Approximate values from a learned model for real and hypothetical materials (not simulated directly)

We ran ML-r²SCAN+rVV10 on the HfTe2–MoTe2 monolayer interface and found that its unrelaxed work of separation W_sep is 0.27 J m⁻².

When amorphous As31Sb18Se51 is calculated with ML-r²SCAN+D3 (remark: a learned potential made the glass), the formation energy E_f is -0.06 eV per atom.